Calculated results with some random noise added

{"compound": "SiO2", "space_group": "P3221", "system": "Hf atom at an interstitial site [+2], α-quartz", "method": "approximate r2SCAN", "remark": "The lowest form's or the saddle's largest moves, in the smaller cell and then in HSE06, add up to over 0.8 Å, so HSE06's value is less sure; At the highest saddle the closed shell isn't the lowest electronic state", "migration energy (along [0 0 1]) [eV]": 1.81}
{"compound": "Hf0.5Zr0.5O2 in hafnia's polar orthorhombic form, with Hf and Zr in alternate (001) planes", "system": "substitutional Ti on the Hf site immediately neighbouring substitutional Al on the Zr site", "method": "approximate HSE06", "binding energy (positive if they attract) (Al_Zr(-1) + Ti_Hf(-2) → Al_Zr–Ti_Hf(-3)) [eV]": 0.08}
{"compound": "monoclinic Ga2O3", "system": "nearest-neighbor pair of a zinc atom occupying a gallium site and zinc at a gallium site", "method": "approximate HSE06", "remark": "the host may rearrange around Zn_Ga–Zn_Ga(+1)", "binding energy (Fermi level at the host's own trapped hole's level) [eV]": 0.75}
{"compound": "hafnon (HfSiO4)", "system": "P_Si-P_Si pair", "method": "approximate HSE06", "ε(0/-2) − E_V [eV]": 5.97}
{"compound": "monoclinic HfO2", "system": "C on O's site next to La on Hf's site", "method": "approximate HSE06", "ε(-2/-3) referenced to the valence band edge [eV]": 4.03}
{"compound": "zinc-blende InP", "space_group": "F-43m", "system": "Cd on In's site next to Se on P's site", "method": "approximate HSE06", "binding energy (Fermi level at the conduction band's bottom) [eV]": 0.24}
{"compound": "TiO2", "space_group": "I41/amd", "system": "In interstitial in the +3 charge state, anatase", "method": "approximate r2SCAN", "migration barrier (in all three dimensions) [eV]": 1.32}
{"compound": "GeO2", "system": "interstitially diffusing Si carrying total charge 0, α-quartz", "method": "approximate r2SCAN", "remark": "r2SCAN's barrier changed by +0.45 eV from the smaller supercell to the larger, so it may not be converged in the cell's size; In r2SCAN a form with the displaced host atom further from the guest, or the host further rearranged, lies up to 0.1 eV below the lowest compact form; At the highest saddle the closed shell isn't the lowest electronic state", "rate-limiting migration barrier (in all three dimensions) [eV]": 3.48}
{"compound": "wurtzite GaN", "space_group": "P63mc", "system": "P_N substitution next to a V_N vacancy", "method": "approximate HSE06", "complex binding energy for total charge -1 [eV]": 1.15}
{"compound": "cubic BN", "system": "interstitial Si, q = +2", "method": "approximate r2SCAN", "kinetic barrier to long-range diffusion (in all three dimensions) [eV]": 4.85}
{"compound": "hexagonal La2O3", "system": "Y at a La site beside N substituting for O", "method": "approximate HSE06", "remark": "the host may rearrange around N_O–Y_La(+4); N_O(+4) may not be converged", "stabilization energy of the pair in N_O(+4) + Y_La(0) → N_O–Y_La(+4) [eV]": 0.49}
{"compound": "β-Si3N4", "system": "complex of carbon replacing a nitrogen atom and substitutional oxygen on the nitrogen sublattice", "method": "approximate HSE06", "remark": "C_N–O_N(-1) has rearranged away from the named sites; the host may rearrange around C_N–O_N(-1); the host may rearrange around O_N(0)", "energy released by the reaction C_N(-1) + O_N(0) → C_N–O_N(-1) [eV]": 0.73}
{"compound": "m-ZrO2", "system": "substitutional Ca on the Zr sublattice paired with a Sr_Zr substitution", "method": "approximate HSE06", "remark": "the host may rearrange around Ca_Zr–Sr_Zr(-2)", "position of the -2/-4 level above the VBM [eV]": 2}
{"compound": "silicon", "system": "nearest-neighbor pair of a Na interstitial and Pt at a Si site", "method": "approximate HSE06", "binding energy (attraction positive) for Pt_Si(-1) + Na_i(+1) → Pt_Si–Na_i(0) [eV]": 0.65}
{"compound": "zinc-blende BAs", "system": "Be_B-C_As complex", "method": "approximate HSE06", "-1/-2 ionization level above the VBM [eV]": 0.16}
{"compound": "rhombohedral perovskite LaAlO3", "system": "N_O-V_Al complex", "method": "approximate HSE06", "remark": "the host may rearrange around v_Al(-1)", "pair binding energy (N_O(+3) + v_Al(-1) → N_O–v_Al(+2)) [eV]": 5.88}
{"compound": "corundum (Al2O3)", "system": "Ga on Al's site next to Y on Al's site", "method": "approximate HSE06", "neutral-state association energy [eV]": -0.33}
{"compound": "Si2N2O", "space_group": "Cmc21", "system": "P_Si-P_Si pair", "method": "approximate HSE06", "thermodynamic charge transition level (0/-2) from the valence band [eV]": 5.64}
{"compound": "zinc-blende GaAs", "system": "Se substituting for As beside an O_As substitution", "method": "approximate HSE06", "remark": "the host may rearrange around O_As–Se_As(0)", "charge-neutral pair binding energy [eV]": 1.02}
{"compound": "YOF", "space_group": "R-3m", "system": "migration of interstitial Ni, rhombohedral, charge +2, unpaired electrons: 2", "method": "approximate r2SCAN", "remark": "In r2SCAN the search met a form with two or more host atoms on other elements' sites, 2.5 eV under the path's top", "long-range migration barrier (within the (0 0 1) plane) [eV]": 3.03}
{"compound": "4H-SiC", "system": "F on C's site next to P on C's site", "method": "approximate HSE06", "pair binding energy at total charge +1 [eV]": 1.19}
{"compound": "zinc-blende SiGe", "system": "B at a Si site paired with a H atom at an interstitial site, an ordered alloy", "method": "approximate HSE06", "remark": "B_Si–H_i(0) can rearrange into a lower defect; B_Si(-1) can rearrange into a lower defect", "binding energy (attraction positive) for B_Si(-1) + H_i(+1) → B_Si–H_i(0) [eV]": 0.65}